Machine-learning estimates, not calculations

## HfO2 (Pca21), first-neighbour pair formed by substitutional Zr on the Hf site and Na at a site normally held by Hf
ML-estimated HSE06 results
remark: shallow levels aren't counted
+1/0 level, VBM-referenced: 0.68 eV

## Hf0.5Zr0.5O2 in hafnia's polar orthorhombic form, with Hf and Zr in alternate (001) planes, V_Zr-Fe_i pair
surrogate HSE06 results
remark: shallow levels aren't counted
energy of the +1/0 transition above the valence band top: 1.51 eV

## α-quartz SiO2, nearest-neighbour configuration of a single Ga atom replacing O and Te at a site normally held by O
ML-HSE06 results
remark: shallow levels aren't counted
(+1/0) level measured from the valence band maximum: 3.91 eV

## silicon, Ge on the Si sublattice directly beside Pt at a site normally held by Si
ML-estimated HSE06 results
remark: shallow levels aren't counted
E(0/-1) − E_VBM: 0.93 eV